BaSbO3 [R-3, No. 148] by ML-HSE06 => estimated bandgap 1.48 eV
amorphous Y46Si42Al12 oxynitride with 38% N by an ML model of a learned potential => mass density 4.09 g/cm3
FPd2Ga3 [P6/mmm], (10-10) surface by ML-r2SCAN => r2SCAN Ead(CH3) 0.56 eV
Zn3BeSe4 [I-42m], Li on Zn's site, in the growth that favours it most by ML-r2SCAN with HSE06 band edges (remark: further charges may be stable) => E_form (EF at midgap) -0.28 eV
Cs2AgNbTe4 [Fddd, No. 70] by ML-r2SCAN and r2SCAN+rVV10 => static k value 8.0
La2Ir2Al [Cmce, No. 64] by ML-r2SCAN => ωp 2.91 eV
Aurivillius-phase strontium bismuth niobate [Cmc21, No. 36], point defect La(Sr) by ML-HSE06 (remark: further charges may be stable) => ε(0/+1) − Ev 3.46 eV
MgBr2 [Im-3m] by ML-r2SCAN+rVV10 => rigidity modulus 16.1 GPa